However they are worded, all statements below give machine-learned estimates of the named method's results, not calculations or measurements. Some random noise has been added.

The entry for one Be atom in place of a host Ge atom at the plane of contact between Tl (hcp) and Ge(111) (remark: an idealized interface) records the ML-estimated r2SCAN interfacial segregation energy as 0.04 eV.
For one Sn atom in place of a host W atom and the Bi_W substitutional defect on neighbouring sites in monolayer WSe2, the pairing energy (isolated neutral defects minus neutral pair, positive if bound) expected from ML-estimated HSE06 is 1.5 eV.
What does ML-estimated HSE06 give for the pair binding energy (energy of the isolated neutral defects minus that of the neutral pair) of interstitial Fe with the Mn-on-Si substitution as its nearest neighbour in SiGe, ordered as zinc blende (the real alloy is random)? 2.3 eV.
What does ML-estimated r2SCAN give for the work of separation (relaxed separated slabs minus the joined interface, per unit area, with the impurity on its preferred side) of Ti-ended aluminium diboride-type TiB2(0001) coated with La(111), with 8.4e14 F atoms per square centimetre at the boundary (remark: not checked against measurements)? about 1.10 J/m2.
With exchange and correlation described by ML-estimated r2SCAN+rVV10, the relaxed interfacial work of separation for the NiAl(110)/HfO2(111) (baddeleyite structure) boundary decorated with 13.0 atoms of B per square nanometre (remark: this method failed a lab check: a work of adhesion's change between two substrates) is 1.48 J/m2.
We consider substitutional Ca on the Si site in the first coordination shell of an interstitial Na atom in 3C-SiC (remark: all defects neutral), for which the ML-estimated HSE06 binding energy is about 3.2 eV.
Next is Pt(001) in contact with TeO2(101) (paratellurite structure) across an interface containing 8.5 atoms of B per square nanometre (remark: not checked against measurements), where ML-estimated r2SCAN puts the separation energy per unit area (after relaxation, impurity kept on the side that minimizes the energy) at about 1.35 J/m².
When a vacancy whose nearest neighbours include one Se and three N in silicon is treated with ML-estimated HSE06, the total binding energy (fully separated minus clustered, neutral charge states throughout) is 10.42 eV.
The ML-estimated r2SCAN+rVV10 data give the work of separation after relaxation for rock salt-type TaN(001) coated with Na(110), with a sheet density of 1.2e15 H atoms per cm² at the boundary (remark: this method has passed no lab check, and failed one on pairs that react) as 2.1 J/m2.
